Surrogate-model predictions (not first-principles results):

Task: estimate the ML-DFT (r2SCAN) result for amorphous Ge48Sn11Si8S33 (remark: a learned potential made the glass).
Answer: static dielectric constant 22.9